A fitted model's guesses

According to ML-r²SCAN, melt-quenched amorphous Si26.7Y5.2La2.8O65.3 (remark: a learned potential made the glass) has a formation energy of -3.10 eV/atom.

At the ML-r²SCAN level, amorphous Si70Al17Ta13 oxide (remark: a learned potential made the glass) shows a formation energy of -2.93 eV/atom.

At the ML-r2SCAN+D3 level, amorphous Si15Ge24Te40Se21 (remark: a learned potential made the glass) shows a formation energy of -0.05 eV/atom.

At the ML-r2SCAN+D3 level, melt-quenched amorphous gallium-arsenic-antimony-sulfur (12 at.% Ga, 33 at.% As, 11 at.% Sb and 44 at.% S) (remark: a learned potential made the glass) shows a formation energy of -0.21 eV/atom.

According to ML-r2SCAN+D3, amorphous Ge17As6Te44Se33 (remark: a learned potential made the glass) has a formation energy of -0.01 eV/atom.

According to ML-r²SCAN, amorphous Al64Y36 oxynitride with 18% N (remark: a learned potential made the glass) has a formation energy of -2.96 eV/atom.

At the ML-r²SCAN level, amorphous Al53Mg36Si11 oxide (remark: a learned potential made the glass) shows a formation energy of -3.01 eV/atom.

According to ML-r²SCAN, amorphous Sb80Ti20 oxynitride with 27% N (remark: a learned potential made the glass) has a formation energy of -1.50 eV/atom.